Surrogate-model predictions

crystal	theory	work of separation W$_{sep}$ [J m-2]
cubic SrCl$_2$(111)/cubic CeO$_2$(111) interface	surrogate r²SCAN+rVV10	0.38
tetragonal TiH$_2$(112)/hexagonal Mg(10$\bar{1}$1) interface	surrogate r²SCAN+rVV10	1.47